Machine-learning estimates, not calculations

P4/mmm NbIr(101) on R-3m RbLaS2(0001) | ML-r2SCAN+rVV10 (remark: this method failed a lab check: work of separation) | work of separation: 0.28 J/m²
AgMg(110) on SnO2-ended BaSnO3(001) (cubic perovskite structure) | ML-r2SCAN+rVV10 (remark: this method failed a lab check: a work of adhesion's change between two substrates) | work of separation: 2.07 J/m²
orthorhombic platinum silicide (011) deposited on rhombohedral thorium(IV) nitride (0001) | ML-r2SCAN+rVV10 (remark: this method failed a lab check: work of separation) | work of separation: 2.21 J/m²
cubic iridium(110) deposited on trigonal neodymium oxyselenide (01-11) | ML-r2SCAN+rVV10 (remark: this method failed a lab check: work of separation) | work of separation: 2.03 J/m²
cubic ruthenium aluminide (110) deposited on L12 NbRh3(100) | ML-r2SCAN+rVV10 | work of separation: 4.95 J/m²
P63/mmc Sr(0001) on Pnma Ir3Si4(100) | ML-r2SCAN+rVV10 | work of separation: 2.34 J/m²
Fm-3m Al(111) on R-3c AlF3(11-20) | ML-r2SCAN+rVV10 (remark: this method failed a lab check: work of separation) | work of separation: 0.27 J/m²
orthorhombic Ru5Si3(010) deposited on body-centered tetragonal indium(110) | ML-r2SCAN+rVV10 | work of separation: 2.49 J/m²
cubic yttrium phosphide (100) deposited on orthorhombic iron diphosphide (101) | ML-r2SCAN+rVV10 (remark: this method failed a lab check: work of separation) | work of separation: 1.89 J/m²
CsCl-type SmRh(111) deposited on cubic Sc3InN(111) | ML-r2SCAN+rVV10 | work of separation: 3.05 J/m²
titanium disilicide (010) (Cmcm) deposited on cubic hafnium oxide (110) | ML-r2SCAN+rVV10 (remark: this method failed a lab check: work of separation) | work of separation: 2.57 J/m²
cubic V3Ge(100) deposited on L12 ThRh3(100) | ML-r2SCAN+rVV10 | work of separation: 5.48 J/m²
cubic calcium(111) deposited on cubic rubidium fluoride (100) | ML-r2SCAN+rVV10 (remark: this method failed a lab check: work of separation) | work of separation: 0.3 J/m²
B27-TiB(101) deposited on tetragonal Cs2HgO2(110) | ML-r2SCAN+rVV10 (remark: this method failed a lab check: work of separation) | work of separation: 3.45 J/m²
I4/m Ta4N5(100) on I-42d CuInTe2(001) | ML-r2SCAN+rVV10 (remark: this method failed a lab check: work of separation) | work of separation: 1.66 J/m²
rhombohedral nickel carbide (11-23) deposited on orthorhombic silver(III) oxide (010) | ML-r2SCAN+rVV10 (remark: this method failed a lab check: work of separation) | work of separation: 4.56 J/m²